Machine-learning estimates, not calculations

4H-SiC, nearest-neighbour configuration of Si substituting for C and Cr at an interstitial site | surrogate HSE06 | binding energy of the 0 complex 0.6 eV
o-hafnium dioxide (Pca2<sub>1</sub>), O self-interstitial complexed with a vanadium interstitial | ML-estimated hybrid DFT (HSE06) | E<sub>b</sub> (O<sub>i</sub> (q = -2) + vanadium<sub>i</sub> (q = +1) → (O<sub>i</sub>–vanadium<sub>i</sub>) (q = -1), isolated defects minus complex) 0.73 eV
wurtzite AlN (P63mc), B_Al-Sn_Al complex | surrogate HSE06 | binding energy (positive if they attract) (B_Al(0) + Sn_Al(-1) → B_Al–Sn_Al(-1)) 0.72 eV
alpha-quartz SiO2 (P3221), Hf on Si's site next to interstitial vanadium (V, which isn't a vacancy) | ML-estimated HSE06 | E_bind for E_F at the VBM (positive if bound) 0.23 eV